Machine-learning estimates, not calculations

Task: estimate the ML-predicted r2SCAN+rVV10 result for ZrW2 (110) with a Hf5Si3 (10-10) overlayer.
Answer: W_sep 6.17 J/m^2

Task: estimate the ML-predicted r2SCAN+rVV10 result for MgBr2 (0001) with a HfSiO4 (100) overlayer.
Answer: W_sep 0.21 J/m^2

Task: estimate the ML-predicted r2SCAN+rVV10 result for Ba5Ta4O15 (0001) with a VH2 (111) overlayer (remark: this method failed a lab check: work of separation).
Answer: W_sep 0.4 J/m^2

Task: estimate the ML-predicted r2SCAN+rVV10 result for BaPdS2 (010) with a Nb3B4 (001) overlayer (remark: this method failed a lab check: work of separation).
Answer: W_sep 2.15 J/m^2

Task: estimate the ML-predicted r2SCAN+rVV10 result for Pnma Sb2Se3(100) on I-42m Ag2ZnSnS4(001).
Answer: W_sep 0.34 J/m^2

Task: estimate the ML-predicted r2SCAN+rVV10 result for HgCdTe2 (112) [zincblende (110)] with a CuCl (110) overlayer.
Answer: W_sep 0.28 J/m^2

Q: What does ML-predicted r2SCAN+rVV10 give for Hf5Al3N (10-10) with a HfRu (110) overlayer?
A: The W_sep is 4.51 J/m^2.

Q: What does ML-predicted r2SCAN+rVV10 give for CaMg2As2 (10-11) with a TlErS2 (0001) overlayer?
A: The W_sep is 0.27 J/m^2.

Task: estimate the ML-predicted r2SCAN+rVV10 result for BeTe (110) with a CaAg (010) overlayer (remark: this method failed a lab check: work of separation).
Answer: W_sep 0.61 J/m^2

Q: What does ML-predicted r2SCAN+rVV10 give for Cu3Au (111) with a Fe3C (010) overlayer?
A: The W_sep is 3.4 J/m^2.

Q: What does ML-predicted r2SCAN+rVV10 give for Hf3Si2 (100) with a LaSb (100) overlayer?
A: The W_sep is 1.77 J/m^2.

Q: What does ML-predicted r2SCAN+rVV10 give for Ta (100) with a NbTe4 (100) overlayer?
A: The W_sep is 2.92 J/m^2.

Task: estimate the ML-predicted r2SCAN+rVV10 result for ZnF2 (101) with an AlF3 (0001) overlayer.
Answer: W_sep 1.27 J/m^2

Task: estimate the ML-predicted r2SCAN+rVV10 result for Cu2CdGeTe4 (103) with a RuO2 (100) overlayer (remark: this method failed a lab check: work of separation).
Answer: W_sep 0.79 J/m^2

Q: What does ML-predicted r2SCAN+rVV10 give for ZnSnSb2 (100) with a CsBr (110) overlayer?
A: The W_sep is 0.19 J/m^2.

Q: What does ML-predicted r2SCAN+rVV10 give for K2Se (110) with a LiO (11-20) overlayer?
A: The W_sep is 0.92 J/m^2.

Q: What does ML-predicted r2SCAN+rVV10 give for ThRh3 (100) with a Ru (10-10) overlayer?
A: The W_sep is 4.99 J/m^2.

Q: What does ML-predicted r2SCAN+rVV10 give for OsSb2 (010) with a BaNbO3 (100) overlayer (remark: this method failed a lab check: work of separation)?
A: The W_sep is 1.21 J/m^2.

Task: estimate the ML-predicted r2SCAN+rVV10 result for R-3m RbDyS2(10-14) on Pbcm PbO(100).
Answer: W_sep 0.41 J/m^2

Task: estimate the ML-predicted r2SCAN+rVV10 result for Rh (111) with a BaNbO3 (110) overlayer.
Answer: W_sep 2.1 J/m^2

Task: estimate the ML-predicted r2SCAN+rVV10 result for Pm-3m HoMg(110) on I4/mcm TiSb2(112).
Answer: W_sep 2.24 J/m^2

Task: estimate the ML-predicted r2SCAN+rVV10 result for SrGa2Te4 (010) with a Tl2PtCl6 (111) overlayer.
Answer: W_sep 0.49 J/m^2

Task: estimate the ML-predicted r2SCAN+rVV10 result for TiSi (110) with a Cu (100) overlayer.
Answer: W_sep 2.99 J/m^2

Q: What does ML-predicted r2SCAN+rVV10 give for Al (111) with a LaSn3 (100) overlayer?
A: The W_sep is 1.49 J/m^2.